These calculated values have been blurred a little, so none is exact.

Density functional theory with approximate r2SCAN meta-GGA puts the energy of the highest-lying transition state in which the impurity atom moves for Sc migration by the vacancy mechanism in AlN (P63mc, wurtzite, on Al's site, paired with a vacancy of Al, charge -3) at 1.74 eV.
Result for a pair made of a substitutional fluorine impurity at the oxygen site and a substitutional hafnium impurity at the lanthanum site in A-La$_{2}$O$_{3}$, approximate PBE0 level, metastable charge-state transition level (0/−) referenced to the VBM: 5.00 eV.
Here the pairing energy for (La$_{\mathrm{Hf}}$–Ta$_{\mathrm{Hf}}$)$^{5-}$ from La$_{\mathrm{Hf}}^{-}$ + Ta$_{\mathrm{Hf}}^{4-}$ (> 0 is attractive) for a pair made of a substitutional lanthanum impurity at the hafnium site and a substitutional tantalum impurity at the hafnium site in hafnium zirconium oxide (HfZrO$_{4}$) (Pc, alloy in an ordered configuration) (remark: some electrons of La_Hf–Ta_Hf(-5) may be the host's own; La_Hf–Ta_Hf(-5) may not be converged; some electrons of Ta_Hf(-4) may be the host's own) is given by approximate r2SCAN meta-GGA as about -0.46 eV.
Approximate r2SCAN meta-GGA pairing energy for (C$_{\mathrm{O}}$–V$_{\mathrm{O}}$)$^{-}$ from C$_{\mathrm{O}}^{-}$ + V$_{\mathrm{O}}^{0}$ (> 0 is attractive) for a pair made of a substitutional carbon impurity at the oxygen site and a vacancy on the oxygen sublattice in α-Al$_{2}$O$_{3}$ (R-3c): about 0.72 eV.
Approximate r²SCAN with hybrid band edges predicts the conduction-band edge of Hf$_{0.9}$Be$_{0.1}$O$_{1.9}$ above that of GaN for amorphous Hf0.9Be0.1O1.9 on GaN (remark: a learned potential made the glass; this method failed a lab check: barrier for electrons) to be 2.20 eV.
For a pair made of a substitutional indium impurity at the gallium site and an interstitial hydrogen atom in gallium nitride (GaN), the pairing energy for (In$_{\mathrm{Ga}}$–H$_{\mathrm{i}}$)$^{+}$ from In$_{\mathrm{Ga}}^{0}$ + H$_{\mathrm{i}}^{+}$ (> 0 is attractive) at the approximate r2SCAN meta-GGA level of theory is 0.13 eV.
For the charge-state transition level (+/−) referenced to the VBM for Ca on Ga's site next to a vacancy of O in β-Ga2O3 (C2/m), the approximate r2SCAN meta-GGA value is about 2.32 eV.
With exchange and correlation described by approximate r²SCAN+rVV10 with HSE06 band edges, the φ$_{Bp}$ for a film of W(110) [Im-3m] on SrTiO$_{3}$(110) [Pm-3m] (remark: this method failed a lab check: a barrier's change between two metals on one substrate) is about 3.33 eV.
When Cd on Ga's site next to interstitial Ga in wurtzite GaN (P63mc) is treated with approximate HSE06 hybrid DFT, the pairing energy for neutral defects (> 0 is attractive) is 3.43 eV.
Result for S on Si's site next to Sn on Si's site in diamond cubic Si (Fd-3m), approximate HSE06 hybrid DFT level, pairing energy for neutral defects (> 0 is attractive): 1.0 eV.
The predicted segregation energy per defect for a Σ19(116) Ir grain boundary in its second form containing a compressed-site monovacancy, using approximate r²SCAN (VASP, on a learned potential's structure, mesh ang: 32), is -1.04 eV.
Going by approximate r2SCAN meta-GGA, the migration barrier for 3D percolation for beryllium diffusing interstitially in 3C-SiC (charge state +2) should be 3.26 eV.
Evaluating the metastable charge-state transition level (+/0) referenced to the VBM for interstitial H next to interstitial O in zinc-blende SiGe (F-43m, an ordered alloy) with approximate HSE06 hybrid DFT gives 0.60 eV.
Modelling an In$_{0.4375}$Ga$_{0.5625}$As$_{0.0625}$P$_{0.9375}$/Ga$_{0.125}$Al$_{0.875}$As heterostructure, pseudomorphic on GaAs(001) with approximate HSE06 + SOC, one finds that the valence-band edge of In$_{0.4375}$Ga$_{0.5625}$As$_{0.0625}$P$_{0.9375}$ above that of Al$_{0.875}$Ga$_{0.125}$As is about -0.05 eV.
